Formula; Space group; Functional; Result
WMn2Fe; P4/mmm; ML-r²SCAN; plasma energy 3.84 eV
La2BaMoO6; P2_1/c, no. 14; ML-HSE; predicted energy gap 1.71 eV
NiFeP2O7; P1, no. 1; ML-r2SCAN+U; CBM effective mass 21.3 mₑ
Sr2Cu(NbO4)2; C2/m; ML-r²SCAN; shear modulus μ 44.6 GPa